Values estimated by a neural network for materials that may not exist (not simulated directly):

compound	space group	case	method	remark	result
bilayer TaMnTe3	-	-	ML-r2SCAN+rVV10	this method failed a lab check	W_sep 0.327 J/m^2
Pnma TaVO5(010) on P63/mmc MoTe2(0001)	-	-	ML-r2SCAN+rVV10 with HSE06 band edges	-	valence band offset E_v(TaVO5) − E_v(MoTe2) -3.21 eV
Sc2Tc2Mg2O	I4/mmm	-	ML-r²SCAN	-	free-carrier plasma frequency 3.49 eV
La2Ag2O2TeSe	P4mm	F_O center	ML-HSE06	further charges may be stable	(1+/0) level relative to the valence band maximum 2.05 eV
HfO2(001) (Pbca) grown on trigonal La2O3(0001), fit 2	-	-	ML-r2SCAN+rVV10 with HSE06 band edges	-	valence band offset E_v(HfO2) − E_v(La2O3) -0.99 eV
junction between LaSc0.25Ga0.75O3 and CaTiO3 (substrate: NaTaO3(001))	-	-	an ML model of a dielectric-dependent hybrid with spin–orbit coupling	this method failed a lab check	valence band offset E_v(LaGa0.75Sc0.25O3) − E_v(CaTiO3) -0.10 eV
LaS/AlGaN2(000-1)	-	-	ML-r2SCAN with HSE06 band edges	this method failed a lab check	electron injection barrier 2.25 eV
Y2Tc3Ga	P63/mmc	-	ML-r²SCAN	-	free-carrier plasma frequency 3.68 eV
fcc Pd	-	dilute Ge impurity	ML-r²SCAN	-	enthalpy of solution from the pure element -1.45 eV
hexagonal YCuO2	P6_3/mmc	Nd-for-Cu substitution	ML-HSE06	further charges may be stable; 4f levels left out	(1+/0) level relative to the valence band maximum 2.65 eV
SmNbB3	Cmcm	(221) surface	ML-r²SCAN	-	work function 3.33 eV
Rb2BeSnSe4	Fddd	-	ML-HSE06	-	predicted band-gap energy 2.70 eV
(H3O)2SO4·6H2O	Cc	-	ML-r2SCAN+rVV10	-	average electron effective mass 0.55 m_0
Tl2Sc(SeO4)2·6H2O	P21/c	-	ML-r2SCAN+U	-	B_0 25.9 GPa
AgV2O5	Pmn21	-	ML-r2SCAN+U	-	shear modulus 27.0 GPa
bilayer LuSBr	-	-	ML-r2SCAN+rVV10	this method failed a lab check	W_sep 0.220 J/m^2
Bi3SiTe6	R3m	-	ML-r2SCAN+rVV10	-	hole effective mass m_p* 0.67 m_0
cubic NbN(100) deposited on tetragonal Bi2O2Te(103)	-	-	ML-r2SCAN+rVV10	this method failed a lab check	ideal work of separation 1.39 J/m^2
Mg6PtHf5I36	P321	Co_Mg center	an ML model of the study of a defect (r2SCAN+rVV10, against HSE06's band edges, with one trapped carrier's self-interaction removed)	further charges may be stable	defect formation energy E_f (E_F at midgap, most favorable chemical potentials) 0.48 eV
glassy 66.7SiO2-23.5Al2O3-9.9BaO (mol%)	-	-	ML-r2SCAN+rVV10	a learned potential made the glass	E_form -3.09 eV per atom
PbY7GaFe7O24	P1	(11-1) surface	ML-r²SCAN	-	γ_surf 1.20 J/m^2
Hf	P63/mmc	dilute Ga impurity	ML-r²SCAN	-	enthalpy of solution from the pure element -0.61 eV
junction between GaP and Al0.8125In0.1875P (substrate: Al0.75Ga0.25P(001))	-	-	ML-HSE06 with spin–orbit coupling	this method failed a lab check	conduction band offset E_c(In0.1875Al0.8125P) − E_c(GaP) -0.47 eV
GaNi2Pt3Au2	Pbam	neutral Ni vacancy, Ni-rich	ML-r²SCAN	-	energy of formation 0.61 eV